Neural-network predictions for possibly hypothetical materials:

Calculations on amorphous SiLaOxNy (Si:La = 86:14, O:N = 75:25) with ML-r2SCAN+rVV10 (remark: a learned potential made the glass) yield a formation energy per atom (E_form) of -2.55 eV atom⁻¹.

Calculations on amorphous In0.49Mg0.21Zn0.19Sn0.11O1.355 with ML-r2SCAN+rVV10 (remark: a learned potential made the glass) yield a formation energy per atom (E_form) of -1.93 eV atom⁻¹.

Calculations on amorphous Ti0.67Bi0.28W0.05O1.91 with ML-r2SCAN+rVV10 (remark: a learned potential made the glass) yield a formation energy per atom (E_form) of -2.78 eV atom⁻¹.

Calculations on amorphous Al80P12Se8 oxide with ML-r2SCAN+rVV10 (remark: a learned potential made the glass) yield a formation energy per atom (E_form) of -2.97 eV atom⁻¹.

With ML-r2SCAN+rVV10, we obtain for amorphous Sn0.65Si0.17In0.13Zn0.05O1.885 (remark: a learned potential made the glass) a formation energy per atom (E_form) of -1.93 eV atom⁻¹.

Calculations on amorphous Fe0.9B0.1 with ML-DFT (r2SCAN) (remark: a learned potential made the glass) yield a formation energy per atom (E_form) of 0.09 eV atom⁻¹.

Calculations on amorphous Zr0.54Y0.29Sr0.17O1.685 with ML-r2SCAN+rVV10 (remark: a learned potential made the glass) yield a formation energy per atom (E_form) of -3.68 eV atom⁻¹.

Calculations on amorphous W0.75Ge0.25O2.75 with ML-r2SCAN+rVV10 (remark: a learned potential made the glass) yield a formation energy per atom (E_form) of -2.11 eV atom⁻¹.

Calculations on amorphous Na0.41Si0.35W0.24O1.625 with ML-r2SCAN+rVV10 (remark: a learned potential made the glass) yield a formation energy per atom (E_form) of -2.54 eV atom⁻¹.

Calculations on amorphous Si–C–N–H (19 at.% Si, 23 at.% C, 6 at.% N and 52 at.% H, ρ = 2.296 g/cm³) with ML-r2SCAN+rVV10 (remark: a learned potential made the glass) yield a formation energy per atom (E_form) of -0.11 eV atom⁻¹.

Calculations on amorphous W0.52Ta0.27Si0.21O2.655 with ML-r2SCAN+rVV10 (remark: a learned potential made the glass) yield a formation energy per atom (E_form) of -2.54 eV atom⁻¹.

With ML-r2SCAN+rVV10, we obtain for amorphous Ge66N34 (ρ = 2.488 g/cm³) (remark: a learned potential made the glass) a formation energy per atom (E_form) of 0.03 eV atom⁻¹.

Calculations on amorphous As46Si44In10 oxide with ML-r2SCAN+rVV10 (remark: a learned potential made the glass) yield a formation energy per atom (E_form) of -2.20 eV atom⁻¹.

Calculations on amorphous Si4Fe80Se16 with ML-r2SCAN+rVV10 (remark: a learned potential made the glass) yield a formation energy per atom (E_form) of -0.04 eV atom⁻¹.

With ML-DFT (r2SCAN), we obtain for amorphous Al18Ca51Ti31 (remark: a learned potential made the glass) a formation energy per atom (E_form) of 0.11 eV atom⁻¹.

With ML-r2SCAN+rVV10, we obtain for amorphous Al59Mo25La16 oxide (remark: a learned potential made the glass) a formation energy per atom (E_form) of -3.04 eV atom⁻¹.